Re(0001) on MgWO4(010) (wolframite structure) was studied in ML-r2SCAN+rVV10 with HSE06 band edges, where its electron barrier equals 0.63 eV.
Within ML-r2SCAN+rVV10 with HSE06 band edges, the interface between tantalum(110) and M′-fergusonite-structured yttrium tantalate (−111) is found to have an electron barrier of 1.53 eV.
the interface between nickel(111) and spinel-structured magnesium aluminate (001) was studied in ML-r2SCAN+rVV10 with HSE06 band edges, where its electron barrier equals 3.33 eV.
Within ML-r2SCAN+rVV10 with HSE06 band edges, the interface between palladium(111) and titanium dioxide (100) (rutile type) is found to have an electron barrier of 0.48 eV.
Within ML-r2SCAN+rVV10 with HSE06 band edges, the interface between lead(111) and indium oxide (110) (bixbyite type) is found to have an electron barrier of -0.17 eV.
the interface between tungsten(110) and orthorhombic perovskite-structured strontium stannate (001) was studied in ML-r2SCAN+rVV10 with HSE06 band edges, where its electron barrier equals -0.13 eV.
the interface between osmium(0001) and rhombohedral trifluoride-structured aluminum fluoride (11−20) was studied in ML-r2SCAN+rVV10 with HSE06 band edges, where its electron barrier equals 2.42 eV.
Within ML-r2SCAN+rVV10 with HSE06 band edges, the interface between ruthenium aluminide (110) and scheelite-structured calcium tungstate (112) is found to have an electron barrier of 1.36 eV.